# Machine-learning estimates for possibly hypothetical materials (not first-principles results)

- Be1 O4 W1 in F-43m: ML-r²SCAN ε_∞ (r2SCAN) 2.35
- O5 Sb2 in C2/c: ML-r²SCAN clamped-ion dielectric permittivity ε(∞) 4.52
- Be1 Cu2 Ge1 Se4 in I-4: ML-r²SCAN and r²SCAN+rVV10 clamped-ion dielectric permittivity ε(∞) 10.3
- Gd1 K1 Na1 Nb1 O5 in P4/nmm: ML-r²SCANh clamped-ion dielectric permittivity ε(∞) 3.24